Estimated by a model fitted to DFT

crystal  method  remark  work of separation [J/m^2]
cubic LaRh2(111)/cubic Ta(110) interface  estimated r2SCAN+rVV10  -  3.3
cubic CaF2(111)/cubic Cs2TeBr6(111) interface  estimated r2SCAN+rVV10  -  0.3
cubic TaN(100)/hexagonal YCu5(10-10) interface  estimated r2SCAN+rVV10  -  2.5
trigonal AlPO4(10-10)/cubic ZrO2(110) interface  estimated r2SCAN+rVV10  -  1.3
orthorhombic CuSe2(010)/cubic VRh3(100) interface  estimated r2SCAN+rVV10  -  3.6
monoclinic NdS2(010)/cubic SrO(100) interface  estimated r2SCAN+rVV10  -  0.7
cubic TiIr3(110)/cubic HoAuSn(110) interface  estimated r2SCAN+rVV10  this method failed a lab check: work of separation  3.7
I-42d CaGeN2(110) on I41/a SrMoO4(112)  estimated r2SCAN+rVV10  -  1